Estimates for ideal, clean interfaces

Crystal, Functional, Remark, Work of separation [J/m²]
cubic Fe₄N(111)/orthorhombic RuAs₂(010), ML-predicted r2SCAN+rVV10, this method failed a lab check: work of separation, 3.1
Pm-3m HoTl(111) on P-3m1 HfSe2(0001), ML-predicted r2SCAN+rVV10, this method failed a lab check: work of separation, 1.23
NaCl-type NdTe(100)/rhombohedral AgScO₂(011̄2), ML-predicted r2SCAN+rVV10, this method failed a lab check: work of separation, 1.3
cubic Ir(100)/tetragonal KAgO(110), ML-predicted r2SCAN+rVV10, this method failed a lab check: work of separation, 1.09
ε-GaSe(0001)/α-SeO₂(100), ML-predicted r2SCAN+rVV10, -, 0.18
hexagonal Pd₂Si(101̄0)/NaCl-type LuN(100), ML-predicted r2SCAN+rVV10, this method failed a lab check: work of separation, 2.45
tetragonal NbPd₃(101)/cubic ScPdSb(110), ML-predicted r2SCAN+rVV10, this method failed a lab check: work of separation, 2.85
film of Pt₃Sn(111) on SrHfO₃(001), ML-predicted r2SCAN+rVV10, this method failed a lab check: a work of adhesion's change between two substrates, 1.16
hexagonal NdGa₂(101̄1)/orthorhombic KCuO₂(110), ML-predicted r2SCAN+rVV10, this method failed a lab check: work of separation, 2.52
Pnma NiSi(111) on P63/mmc Ta2AlC(0001), ML-predicted r2SCAN+rVV10, -, 4.63
CsCl-type TmTl(110)/fcc Au(110), ML-predicted r2SCAN+rVV10, -, 2.86
C2/m BiSe2(100) on P4/nmm LaCuOSe(102), ML-predicted r2SCAN+rVV10, -, 0.74
β-Mo₂N(100)/chalcopyrite MgGeP₂(001), ML-predicted r2SCAN+rVV10, this method failed a lab check: work of separation, 2.5
P63/mmc Os(10-11) on Fm-3m Cu(111), ML-predicted r2SCAN+rVV10, -, 4.29
I-4 Zr3Te(110) on F-43m GaN(110), ML-predicted r2SCAN+rVV10, this method failed a lab check: work of separation, 3.45
cubic RhSi(110)/anti-ThCr2Si2-type Gd₂BiO₂(001), ML-predicted r2SCAN+rVV10, -, 2.53